Surrogate-model predictions

Compound	Symmetry	System	Functional	Remark	Result
cassiterite (stannic oxide)	-	complex formed by I on the O site and a vanadium interstitial	ML-HSE06	shallow levels aren't counted	transition level above valence band (+4/+3) 1.63 eV
baddeleyite (ZrO2)	-	1NN complex of a single C interstitial with Ga at a site normally held by Zr	ML-HSE06	shallow levels aren't counted	transition level above valence band (+3/+1) 3 eV
silicon	-	Ag_Si-Ti_Si complex	ML-predicted HSE06	shallow levels aren't counted	location of ε(0/-1) above the valence band edge 0.69 eV
4H-SiC	-	one Mg atom in place of a host Si atom in the first coordination shell of the B-on-Si substitution	estimated HSE06	shallow levels aren't counted	transition level above valence band (-2/-3) 1.99 eV
cubic BAs	F-43m	Mn on B's site next to interstitial Cu	estimated HSE06	shallow levels aren't counted	thermodynamic +1/0 level above the valence band 1.65 eV
HfZrO4	Pc	substitutional Y on the Zr site directly beside one B atom in place of a host Hf atom, an ordered alloy	estimated HSE06	shallow levels aren't counted	transition level above valence band (0/-2) 1.43 eV
zinc-blende GaP	F-43m	Cl occupying one P site and a vacancy left by a missing Ga atom side by side	surrogate HSE06	shallow levels aren't counted	0/-1 charge-state transition energy above the VBM 0.49 eV
HfO2	Pca21	nearest-neighbor pair of a Cr atom at an interstitial site and Sc on the Hf site	surrogate HSE06	shallow levels aren't counted	ε(-1/-2) referenced to the valence band edge 5.17 eV
alpha-quartz SiO2	-	interstitial H atom directly beside the Re_Si substitutional defect	surrogate HSE06	shallow levels aren't counted	thermodynamic +1/0 level above the valence band 3.9 eV
orthorhombic Si2N2O	-	vacant N site in the first coordination shell of the Ga_Si substitutional defect	ML-predicted HSE06	shallow levels aren't counted	+2/0 ionization level above the VBM 0.89 eV
rock-salt MgO	-	first-neighbour pair formed by the La_Mg substitutional defect and one C atom in an interstitial position	estimated HSE06	shallow levels aren't counted	transition level for +2/+1 relative to the VBM 2.81 eV
θ-Al2O3	-	complex of a Cl dopant on an O site and vanadium at an interstitial site	surrogate HSE06	shallow levels aren't counted	charge-state transition level (0/-1) referenced to the VBM 6.53 eV
zinc-blende SiGe	-	B_Ge-Se_Si pair, an ordered alloy	estimated HSE06	shallow levels aren't counted	0/-1 thermodynamic level (from VBM) 0.97 eV
crystalline InGaZnO4, with Ga and Zn ordered in rows	-	Si on In's site next to interstitial O	ML-HSE06	shallow levels aren't counted	transition level above valence band (+2/+1) 0.33 eV
diamond	-	substitutional Ge on the C sublattice next to a Ni atom at an interstitial site	ML-predicted HSE06	shallow levels aren't counted	ε(0/-1) above the valence band maximum 4.25 eV
wurtzite GaN	P63mc	Al on the Ga sublattice in the first coordination shell of the Cr interstitial	surrogate HSE06	shallow levels aren't counted	transition level above valence band (+1/0) 2.77 eV
bixbyite Y2O3	-	nearest-neighbor pair of a Ni interstitial and Li substituting for Y	surrogate HSE06	shallow levels aren't counted	transition level above valence band (-1/-2) 3.93 eV
cubic In2O3	-	complex of S at an O site and interstitial Co	ML-estimated HSE06	shallow levels aren't counted	+7/+5 level relative to the VBM 0.05 eV
ZrSiO4	I41/amd	F at an O site next to a Li atom occupying a Si site	ML-HSE06	shallow levels aren't counted	transition level above valence band (+3/+2) 0.01 eV
β-Si3N4	-	nearest-neighbor pair of a Si_N substitution and a Sb atom occupying a Si site	surrogate HSE06	shallow levels aren't counted	E(-1/-2) − E_VBM 4.24 eV
ZB InP	-	extra, interstitial carbon atom next to interstitial hydrogen	ML-estimated HSE06	shallow levels aren't counted	ε(+1/0) − E_V 0.85 eV
wurtzite AlN	P63mc	beryllium substituting for aluminum next to selenium substituting for nitrogen	estimated HSE06	shallow levels aren't counted	+3/+2 level relative to the VBM 0.4 eV
rhombohedral LaAlO3	-	1NN complex of interstitial Cr with a single W atom replacing Al	ML-HSE06	shallow levels aren't counted	thermodynamic charge transition level (+4/+3) from the valence band 2.55 eV
hexagonal La2O3	P-3m1	Be on La's site next to P on O's site	ML-predicted HSE06	shallow levels aren't counted	ε(0/-2) above the valence band maximum 3.02 eV